# Estimates from a network trained on simulations (not first-principles results)

[ML-r²SCAN+rVV10] Pm-3m Ba3SnO(100) on R-3 La4Ti3O12(0001) (remark: this method failed a lab check): work of separation W_sep = 1.35 J/m^2
[ML-r²SCAN+rVV10] cubic LaAlO3(110)/rhombohedral YOF(0001) (remark: this method failed a lab check): work of separation W_sep = 1.19 J/m^2